| compound | space group | system | theory | formation energy E$_f$ [eV] |
|---|---|---|---|---|
| monoclinic Ge$_2$TeS | P2$_1$/m, no. 11 | neutral Ge vacancy, Ge-rich | ML-r2SCAN+rVV10 | 0.36 |
| Th2PbC | R-3m | neutral C vacancy, C-rich | ML-r2SCAN | 1.89 |
| triclinic AlFe$_7$O$_{12}$ | P$\bar{1}$, no. 2 | neutral Al vacancy, Al-rich | ML-r2SCAN | 10.68 |
| tetragonal PdCa$_2$ | I4/mmm, no. 139 | neutral Pd vacancy, Pd-rich | ML-r2SCAN | 1.72 |